Machine-learning estimates for materials that may not exist:

We ran ML-r2SCAN meta-GGA on La2CuAu3 [Fmmm] and found that its electron-phonon resistivity at 300 K is 39.5 μΩ·cm.
When Zr$_{10}$Mn$_6$FeBi$_{11}$ [Cmmm] is calculated with ML-r2SCAN meta-GGA, the electron-phonon resistivity at 300 K is 81 μΩ·cm.
When Tb$_3$NiGe$_2$ [Pnma] is calculated with ML-r2SCAN meta-GGA, the electron-phonon resistivity at 300 K is 143 μΩ·cm.
We ran ML-DFT (PBEsol) on Ba3Al2Ge3 [Pnma] and found that its electron-phonon resistivity at 300 K is 184 μΩ·cm.
When ScTi$_5$N$_3$ [C2/m] is calculated with ML-DFT (PBEsol), the electron-phonon resistivity at 300 K is 40.4 μΩ·cm.
When Zr$_4$BeB$_7$ [P$\bar{6}$m2] is calculated with ML-DFT (PBEsol), the electron-phonon resistivity at 300 K is 8.5 μΩ·cm.
When BaSr$_2$Ni$_{12}$ [P$\bar{3}$] is calculated with ML-r2SCAN meta-GGA, the electron-phonon resistivity at 300 K is 32.9 μΩ·cm.
We ran ML-DFT (PBEsol) on EuBi$_4$Sb$_2$Pd$_6$Pb$_2$ [I4/mmm] and found that its electron-phonon resistivity at 300 K is 40.8 μΩ·cm.
When Ca$_2$Pd$_3$P$_3$ [Immm] is calculated with ML-r2SCAN meta-GGA, the electron-phonon resistivity at 300 K is 44.6 μΩ·cm.
When In$_7$Sn$_7$Rh$_{10}$ [I4mm] is calculated with ML-r2SCAN meta-GGA, the electron-phonon resistivity at 300 K is 39.0 μΩ·cm.
When La$_3$Bi$_2$Br [Immm] is calculated with ML-r2SCAN meta-GGA, the electron-phonon resistivity at 300 K is 36.1 μΩ·cm.
We ran ML-r2SCAN meta-GGA on CaAlSi [P$\bar{6}$m2] and found that its electron-phonon resistivity at 300 K is 48 μΩ·cm.
When BaCu$_2$Ga [R$\bar{3}$m] is calculated with ML-r2SCAN meta-GGA, the electron-phonon resistivity at 300 K is 23.6 μΩ·cm.
When ThCoC$_2$ [Amm2] is calculated with ML-DFT (PBEsol), the electron-phonon resistivity at 300 K is 59 μΩ·cm.
We ran ML-r2SCAN meta-GGA on CaCuSi [P6$_3$/mmc] and found that its electron-phonon resistivity at 300 K is 20.0 μΩ·cm.
We ran ML-r2SCAN meta-GGA on W$_3$CrB$_2$ [Fmm2] and found that its electron-phonon resistivity at 300 K is 35.9 μΩ·cm.
We ran ML-r2SCAN meta-GGA on CaTi$_2$VB$_8$ [Fmmm] and found that its electron-phonon resistivity at 300 K is 16.2 μΩ·cm.
We ran ML-DFT (PBEsol) on YRh$_4$Si$_2$ [Pnma] and found that its electron-phonon resistivity at 300 K is 68 μΩ·cm.
We ran ML-r2SCAN meta-GGA on MgSi$_8$Ir$_3$RuRh$_3$ [P2$_1$/m] and found that its electron-phonon resistivity at 300 K is 31.5 μΩ·cm.
When Sr$_2$Sn$_3$ [P4/mbm] is calculated with ML-PBEsol + spin-orbit coupling, the electron-phonon resistivity at 300 K is 61 μΩ·cm.
When La6SiP2N2 [I-42m] is calculated with ML-DFT (PBEsol), the electron-phonon resistivity at 300 K is 131 μΩ·cm.
We ran ML-r2SCAN meta-GGA on Zr3Te7 [Pmmn] and found that its electron-phonon resistivity at 300 K is 82 μΩ·cm.
We ran ML-DFT (PBEsol) on BaIr$_2$Cu [R3m] and found that its electron-phonon resistivity at 300 K is 24.0 μΩ·cm.
When TiGa$_2$ [Cmmm] is calculated with ML-r2SCAN meta-GGA, the electron-phonon resistivity at 300 K is 18.5 μΩ·cm.
We ran ML-r2SCAN meta-GGA on Pu$_3$In$_2$Te [R$\bar{3}$m] and found that its electron-phonon resistivity at 300 K is 114 μΩ·cm.
When Hf$_2$ZrC$_2$ [R$\bar{3}$m] is calculated with ML-r2SCAN meta-GGA, the electron-phonon resistivity at 300 K is 23.1 μΩ·cm.
When YRhGaSb$_3$ [Cmcm] is calculated with ML-r2SCAN meta-GGA, the electron-phonon resistivity at 300 K is 67 μΩ·cm.
We ran ML-r2SCAN meta-GGA on Y$_4$PS$_3$ [I4/mmm] and found that its electron-phonon resistivity at 300 K is 20.1 μΩ·cm.
We ran ML-r2SCAN meta-GGA on VTaN$_2$ [R$\bar{3}$m] and found that its electron-phonon resistivity at 300 K is 31.4 μΩ·cm.
We ran ML-r2SCAN meta-GGA on Ti$_8$Si$_{11}$ [Imm2] and found that its electron-phonon resistivity at 300 K is 41.7 μΩ·cm.
When Sc$_2$SiTe [R$\bar{3}$m] is calculated with ML-r2SCAN meta-GGA, the electron-phonon resistivity at 300 K is 23.1 μΩ·cm.
We ran ML-r2SCAN meta-GGA on ThZr$_5$C$_4$N$_2$ [P2$_1$/m] and found that its electron-phonon resistivity at 300 K is 27.8 μΩ·cm.